# Values estimated by a neural network for materials that may not exist (not simulated directly)

When non-crystalline Si$_{0.92}$Sr$_{0.08}$O$_{1.47}$N$_{0.3}$ is calculated with ML-r²SCAN (remark: a learned potential made the glass), the formation energy is -2.6 eV/atom.

When non-crystalline Te$_{37}$Si$_{29}$S$_{20}$Sb$_{14}$ is calculated with ML-r²SCAN+D3 (remark: a learned potential made the glass), the formation energy is -0.2 eV/atom.

When amorphous As13S87 is calculated with ML-r²SCAN+D3 (remark: a learned potential made the glass), the formation energy is 0.0 eV/atom.

When non-crystalline SiO$_{2}$–MgO–Y$_{2}$O$_{3}$ (61.5 mol% SiO$_{2}$, 26.8 mol% MgO, 11.7 mol% Y$_{2}$O$_{3}$) is calculated with ML-r²SCAN (remark: a learned potential made the glass), the formation energy is -3.1 eV/atom.

We ran ML-r²SCAN on non-crystalline SiO$_{2}$–La$_{2}$O$_{3}$–TiO$_{2}$ (57.8 mol% SiO$_{2}$, 20.5 mol% La$_{2}$O$_{3}$, 21.7 mol% TiO$_{2}$) (remark: a learned potential made the glass) and found that its formation energy is -3.3 eV/atom.

When non-crystalline Te$_{56}$Si$_{26}$Ge$_{12}$Ga$_{6}$ is calculated with ML-r²SCAN+D3 (remark: a learned potential made the glass), the formation energy is 0.0 eV/atom.

We ran ML-r²SCAN on amorphous Al51Te33Y16 oxide (remark: a learned potential made the glass) and found that its formation energy is -2.6 eV/atom.

We ran ML-r²SCAN on non-crystalline SrO–Y$_{2}$O$_{3}$–SiO$_{2}$ (47 mol% SrO, 20.5 mol% Y$_{2}$O$_{3}$, 32.5 mol% SiO$_{2}$) (remark: a learned potential made the glass) and found that its formation energy is -3.4 eV/atom.

When non-crystalline Si$_{0.67}$La$_{0.33}$ON$_{0.56}$ is calculated with ML-r²SCAN (remark: a learned potential made the glass), the formation energy is -2.5 eV/atom.

When non-crystalline S$_{62}$Ge$_{24}$Sb$_{14}$ is calculated with ML-r²SCAN+D3 (remark: a learned potential made the glass), the formation energy is -0.3 eV/atom.

When non-crystalline Si$_{0.89}$Ta$_{0.11}$O$_{1.27}$N$_{0.52}$ is calculated with ML-r²SCAN (remark: a learned potential made the glass), the formation energy is -2.3 eV/atom.

We ran ML-r²SCAN+D3 on non-crystalline Te$_{34}$As$_{25}$Sb$_{20}$Si$_{17}$Ga$_{4}$ (remark: a learned potential made the glass) and found that its formation energy is 0.0 eV/atom.